Estimated by a model fitted to DFT

compound & symmetry & case & theory & remark & result \\
\hline
SiGe, ordered as zinc blende (the real alloy is random) & - & Sn at a site normally held by Si as a nearest neighbour of one B atom in place of a host Si atom & ML-estimated HSE06 & - & binding energy with pair and constituents neutral 0.09 eV \\
corundum (Al2O3) & - & complex of chlorine on the oxygen site and a scandium atom occupying an aluminum site & ML-predicted HSE06 & shallow levels aren't counted & +1/0 level, VBM-referenced 7.24 eV \\
hexagonal La2O3 & - & niobium on the lanthanum site paired with titanium replacing a lanthanum atom & ML-predicted HSE06 & shallow levels aren't counted & position of the +1/0 level above the VBM 3.93 eV \\
Si & Fd-3m & interstitial Zn diffusion, diamond-cubic, charge +1 & surrogate r2SCAN & - & migration barrier 0.38 eV \\
4H-SiC & - & Si-site Li with an adjacent Si vacancy with charge +1 & surrogate r2SCAN & - & activation energy for migration 4.11 eV \\
cuprite Cu2O & - & Si on Cu's site next to interstitial N & estimated HSE06 & shallow levels aren't counted & thermodynamic charge transition level (+1/0) from the valence band 0.3 eV \\
diamond & - & extra, interstitial Mn atom beside Sn replacing a C atom & ML-estimated HSE06 & shallow levels aren't counted & E(+2/+1) − E_VBM 1.76 eV \\
rhombohedral LaAlO3 & R-3c & first-neighbour pair formed by N occupying one O site and the Ga-on-La substitution & surrogate HSE06 & - & complex binding energy, Ga_La(0) + N_O(-1) → Ga_La–N_O(-1) 0.47 eV \\
GaAs & - & F_As with a neighbouring V_As carrying total charge +3, zinc-blende & surrogate r2SCAN & - & diffusion barrier 2.37 eV \\
bulk 2H-WSe2 & - & Mo interstitial, q = +1 & ML-predicted HSE06 & - & kinetic barrier to long-range diffusion 1.4 eV \\
bulk 2H-MoS2 & - & extra, interstitial H atom paired with a Li interstitial & ML-HSE06 & shallow levels aren't counted & ε(+2/0) referenced to the valence band edge 0.44 eV \\
anatase TiO2 & I41/amd & missing titanium atom paired with interstitial copper & ML-HSE06 & shallow levels aren't counted & transition level for +1/-2 relative to the VBM 1.65 eV \\
rock-salt MgO & - & C at a Mg site next to Li at a Mg site & ML-estimated HSE06 & - & pair binding energy (C_Mg(-2) + Li_Mg(-1) → C_Mg–Li_Mg(-3)) -0.28 eV \\
wurtzite AlN & P63mc & Fe_Al substitutional defect next to the Ge-on-Al substitution & estimated HSE06 & - & neutral-state association energy 2.46 eV \\
hafnon, HfSiO4 & - & Al on Si's site next to a vacancy of Hf & estimated HSE06 & - & stabilization energy of the pair in Al_Si(0) + v_Hf(+2) → Al_Si–v_Hf(+2) 0.78 eV \\
zinc-blende InP & - & Si on In's site next to Ti on In's site & estimated HSE06 & - & binding energy (attraction positive) for Si_In(+1) + Ti_In(0) → Si_In–Ti_In(+1) -0.02 eV \\
ceria (CeO₂) & Fm-3m, no. 225 & defect pair of vanadium in an interstitial position and beryllium at the cerium position & ML-predicted DFT-HSE06 & - & binding energy for Be_Ce′′ + vanadiumᵢ•• ⇌ (Be_Ce–vanadiumᵢ)× (positive means attraction) 2.38 eV \\
monoclinic ZrO2 & - & one Cr atom in an interstitial position next to a single Ti atom replacing Zr & ML-HSE06 & - & binding energy (positive if they attract) (Ti_Zr(-1) + Cr_i(+1) → Ti_Zr–Cr_i(0)) 0.88 eV \\
zinc-blende AlAs & - & nearest-neighbour pair of one Al atom in an interstitial position and F on the As sublattice & ML-predicted HSE06 & - & binding energy (Fermi level at the valence band's top) -0.56 eV \\
beta-Si3N4 & P63/m & C on N's site next to C on N's site & ML-HSE06 & shallow levels aren't counted & transition level above valence band (+2/+1) 0.85 eV \\
tetragonal SrTiO3 & - & Zn_Ti substitution beside lanthanum at a titanium site & ML-estimated HSE06 & - & binding energy of the pair in charge state +1 0.63 eV \\
2H-WS2 & - & complex of As replacing a S atom and Mo replacing a W atom & surrogate HSE06 & - & neutral-state association energy -0.02 eV \\
monoclinic HfO2 & - & complex of a single Ni interstitial and a single W atom replacing Hf at nearest-neighbour separation & ML-HSE06 & - & complex binding energy with E_F at the host's own trapped hole's level -3.33 eV \\
wurtzite GaN & P63mc & Ga interstitial adjacent to the Ba-on-Ga substitution & surrogate HSE06 & - & binding energy (positive if they attract) (between neutral defects) 3.32 eV \\
cubic Y2O3 & - & Si_Y substitution next to a K atom at an interstitial site & ML-HSE06 & shallow levels aren't counted & position of the +3/+2 level above the VBM 0.48 eV \\
h-BN & P63/mmc & one Cl atom in an interstitial position and Mg at a site normally held by B on neighbouring sites & ML-predicted HSE06 & - & complex binding energy for total charge +1 1.76 eV \\
GaP & - & Be interstitial [+2], zinc-blende & ML-estimated r2SCAN & - & migration energy 0.82 eV \\
monoclinic Ga2O3 & - & vacancy of Ga next to interstitial Na & ML-HSE06 & - & binding energy (positive if they attract) (v_Ga(0) + Na_i(+1) → v_Ga–Na_i(+1)) 1.37 eV \\
bixbyite In2O3 & - & single Mg atom replacing In and an interstitial O atom on neighbouring sites & ML-HSE06 & - & energy gain upon Mg_In(-1) + O_i(0) → Mg_In–O_i(-1) 0.45 eV \\
Hf0.5Zr0.5O2 in hafnia's polar orthorhombic form, with Hf and Zr in alternate (001) planes & - & N_O-O_i complex & surrogate HSE06 & shallow levels aren't counted & location of ε(+1/-1) above the valence band edge 2.56 eV \\
argutite (GeO2) & - & In_Ge substitutional defect immediately neighbouring Br on the O sublattice & ML-predicted HSE06 & shallow levels aren't counted & +2/+1 level below the conduction band minimum 3.49 eV \\
zinc-blende ZnS & F-43m & complex of a Br atom occupying a S site and Na on the Zn site & ML-estimated HSE06 & - & neutral-state association energy 4.15 eV \\